A fitted model's guesses for possibly hypothetical materials (not simulated directly).

With ML-r²SCAN+rVV10, we obtain for Cs3K3BaCl8 [P-1] (remark: without LO-TO splitting) a top optical phonon of 195 cm⁻¹.

Calculations on orthorhombic SrHfO3(010) grown on cubic GaAs(100) with ML-r²SCAN+rVV10 with HSE06 band edges yield a valence offset (film less substrate) of -2.74 eV.

Calculations on a neutral vacancy on the H sublattice (VH) in (C2H10N2)(C4H2O4) [P-42m] (H-rich) with ML-DFT (r2SCAN) yield a defect formation energy of 1.91 eV.

Calculations on Mo and P on each other's sites in molybdenum phosphide (MoP2) [I-42d] (charge: 0) with ML-DFT (r2SCAN) yield an energy to exchange two nearby atoms of 4.38 eV.

With ML-DFT (r2SCAN), we obtain for gadolinium iron oxide (Gd5Fe3O) [P63/mcm] a shear modulus of 29.5 GPa.

With ML-DFT (r2SCAN), we obtain for Zn2RhAs3S8 [P-43m] an estimated band gap of 1.17 eV.

Calculations on the (0001) surface of Ni7Sn [P-6m2] with ML-DFT (r2SCAN) yield a work function of 4.77 eV.

With ML-r²SCAN+rVV10, we obtain for RbSi8Nb32Te32 [P4/m] a bulk modulus of 26.5 GPa.

Calculations on the (010) surface plane of indium bismuth gallium oxide (InBiGa2O6) [Imm2] with ML-r²SCAN+rVV10 yield a surface energy of 1.15 J/m².

Calculations on a vacancy on the Sc sublattice (VSc) in calcium magnesium scandium sulfide (CaMgSc4S8) [P31] with ML-r²SCAN+rVV10 with HSE06 band edges (remark: further charges may be stable) yield a transition level above valence band (0/-1) of 0.75 eV.

Calculations on chalcopyrite ZnSiSb2 with ML-HSE06 with spin-orbit coupling where it matters, averaged at 300 K yield a mean hole mass in HSE06 of 0.234 mₑ.

Calculations on neodymium gallium oxide (NdGaO3) [Pnma] with ML-r²SCAN+rVV10 yield a mean lattice thermal conductivity with one isotope of each element at 300 K by the Boltzmann equation in r2SCAN of 7.1 W/(m K).